AlPt5Ir2 [I4/mmm] by ML-DFT (r2SCAN) -> interband ε2 (0.75 eV) 91
orthorhombic potassium palladium sulfide K2Pd3S4 [Fddd] by ML-r2SCAN shifted to the HSE06 gap -> direct absorption at 589 nm 0 per μm
Hf8InGe4 [Pm-3m] by ML-DFT (r2SCAN) -> unscreened plasma energy of free electrons 2.6 eV
monoclinic C10H10Cl2O3 [P21] by ML-r2SCAN shifted to the HSE06 gap -> refractive index at 589 nm (along c) 1.7
PdCrSbO6 [P42nm] by ML-r2SCAN+U and PBEsol+U -> largest shear thickness coupling k2 0 %
monoclinic KGd(NO3)Cl3 [P21/c] by ML-r2SCAN shifted to the HSE06 gap -> onset of direct absorption at 1 per μm 5.3 eV
tetragonal intermetallic Sr2ZrScAu8 [P4/mmm] by ML-DFT (r2SCAN) -> elastic constant (C12) 77 GPa
rhombohedral sodium titanium sulfide NaTiS2 [R-3m] by ML-DFT (r2SCAN) -> elastic constant (C12) 33 GPa
orthorhombic intermetallic Ca3Mg2Rh9 [Immm] by ML-DFT (r2SCAN) -> least unscreened plasma energy over polarisations 2.4 eV
monoclinic intermetallic Ba2Pd3Al9 [C2/c], neutral v_Pd center by ML-DFT (r2SCAN) -> change of the net moment by a vacancy 0.00 μB
hexagonal hafnium silicide Hf2Si [P63/mmc] by ML-DFT (r2SCAN) -> absorption of a small sphere in water (400 to 700 nm) 13 μm²/μm³
orthorhombic scandium cobalt germanide ScCoGe [Pnma] by ML-DFT (r2SCAN) -> resistivity times mean free path 56 ×10⁻¹⁶ Ω m²